melt-quenched amorphous SiO2–Ta2O5 (81 mol% SiO2, 19 mol% Ta2O5) by ML-r2SCAN (remark: a learned potential made the glass) → zero-frequency dielectric constant 6.65
melt-quenched amorphous Mg0.73Ba0.27O0.46N0.36 by ML-r2SCAN (remark: a learned potential made the glass) → zero-frequency dielectric constant 14.8
amorphous W69Te14Zr11Ge6 oxynitride with 13% N by ML-r2SCAN (remark: a learned potential made the glass) → zero-frequency dielectric constant 13.3
melt-quenched amorphous GeO2–Al2O3–SnO2–ZnO (50 mol% GeO2, 16.3 mol% Al2O3, 19.8 mol% SnO2, 14 mol% ZnO) by ML-r2SCAN (remark: a learned potential made the glass) → zero-frequency dielectric constant 9.8
amorphous Ge37P15Se48 by ML-r2SCAN (remark: a learned potential made the glass) → zero-frequency dielectric constant 15.1
melt-quenched amorphous Si23N24O9H44 (at.%, mass density 2.206 g cm⁻³) by ML-r2SCAN (remark: a learned potential made the glass) → zero-frequency dielectric constant 5.33
amorphous Ge12Li7Se81 by ML-r2SCAN (remark: a learned potential made the glass) → zero-frequency dielectric constant 9.0
melt-quenched amorphous Al2O3–CaO–SiO2 (51.5 mol% Al2O3, 27.3 mol% CaO, 21.2 mol% SiO2) by ML-r2SCAN (remark: a learned potential made the glass) → zero-frequency dielectric constant 8.4
melt-quenched amorphous B2O3–Y2O3–SiO2 (35.8 mol% B2O3, 26.8 mol% Y2O3, 37.4 mol% SiO2) by ML-r2SCAN (remark: a learned potential made the glass) → zero-frequency dielectric constant 8.6
melt-quenched amorphous Si0.52Ba0.29La0.19O1.32N0.2 by ML-r2SCAN (remark: a learned potential made the glass) → zero-frequency dielectric constant 12.4
melt-quenched amorphous In2O3–GeO2–Al2O3 (33.1 mol% In2O3, 46.2 mol% GeO2, 20.8 mol% Al2O3) by ML-r2SCAN (remark: a learned potential made the glass) → zero-frequency dielectric constant 11.6
melt-quenched amorphous B0.7Si0.3O1.18N0.31 by ML-r2SCAN (remark: a learned potential made the glass) → zero-frequency dielectric constant 3.99
amorphous Zr35Fe33Al32 oxynitride with 47% N by ML-r2SCAN (remark: a learned potential made the glass) → zero-frequency dielectric constant 19.2
amorphous Si66Sb34 oxide by ML-r2SCAN (remark: a learned potential made the glass) → zero-frequency dielectric constant 6.32
melt-quenched amorphous BaO–Al2O3 (77.3 mol% BaO, 22.7 mol% Al2O3) by ML-r2SCAN (remark: a learned potential made the glass) → zero-frequency dielectric constant 14.2
melt-quenched amorphous Al2O3–WO3–SiO2 (41.8 mol% Al2O3, 32.6 mol% WO3, 25.5 mol% SiO2) by ML-r2SCAN (remark: a learned potential made the glass) → zero-frequency dielectric constant 7.37
melt-quenched amorphous P34Se66 (at.%) by ML-r2SCAN (remark: a learned potential made the glass) → zero-frequency dielectric constant 10.0
amorphous Ge40Te46Mo14 by ML-r2SCAN (remark: a learned potential made the glass) → zero-frequency dielectric constant 25.3
amorphous Sn46In36Ge18 oxide by ML-r2SCAN (remark: a learned potential made the glass) → zero-frequency dielectric constant 14.2
amorphous B44Hf37Si10Na9 oxide by ML-r2SCAN (remark: a learned potential made the glass) → zero-frequency dielectric constant 8.8
amorphous Ge47Se44Ta9 by ML-r2SCAN (remark: a learned potential made the glass) → zero-frequency dielectric constant 21.2
amorphous Si76Mg20H4 oxynitride with 53% N by ML-r2SCAN (remark: a learned potential made the glass) → zero-frequency dielectric constant 7.7
melt-quenched amorphous Ge23Te31S46 (at.%) by ML-r2SCAN (remark: a learned potential made the glass) → zero-frequency dielectric constant 11.1
melt-quenched amorphous Y0.49Ca0.22Si0.19La0.1O0.77N0.47 by ML-r2SCAN (remark: a learned potential made the glass) → zero-frequency dielectric constant 18.3
melt-quenched amorphous Ta2O5–TiO2 (73.9 mol% Ta2O5, 26.1 mol% TiO2) by ML-r2SCAN (remark: a learned potential made the glass) → zero-frequency dielectric constant 20.4
melt-quenched amorphous Ti67H33 (at.%, mass density 2.115 g cm⁻³) by ML-r2SCAN (remark: a learned potential made the glass) → zero-frequency dielectric constant 15.5
melt-quenched amorphous TiO2–La2O3–SiO2 (46.9 mol% TiO2, 23.5 mol% La2O3, 29.6 mol% SiO2) by ML-r2SCAN (remark: a learned potential made the glass) → zero-frequency dielectric constant 18.9
melt-quenched amorphous Ga26As11Sb7Te56 (at.%) by ML-r2SCAN (remark: a learned potential made the glass) → zero-frequency dielectric constant 20.8
amorphous Ti79Ta14La7 oxide by ML-r2SCAN (remark: a learned potential made the glass) → zero-frequency dielectric constant 29.6
melt-quenched amorphous As14B17Te69 (at.%) by ML-r2SCAN (remark: a learned potential made the glass) → zero-frequency dielectric constant 22.6
melt-quenched amorphous Sb22Se31S47 (at.%) by ML-r2SCAN (remark: a learned potential made the glass) → zero-frequency dielectric constant 14.1
melt-quenched amorphous Ge54Sb12Se34 (at.%) by ML-r2SCAN (remark: a learned potential made the glass) → zero-frequency dielectric constant 23.7